ML-r2SCAN+rVV10 gives Ca3Ti4HgTe8S (space group No. 143) a shear modulus of 22.8 GPa.

ML-r²SCAN predicts that Hf10RuCd3 (space group No. 194) has an energy of formation of -0.12 eV per atom.